Surrogate-model predictions

Q: What does ML-predicted r2SCAN+rVV10 give for Fd-3m LaMg2(110) on P3121 Te(10-10) (remark: this method failed a lab check: work of separation)?
A: The ideal work of separation (W_sep) is 2.64 J m⁻².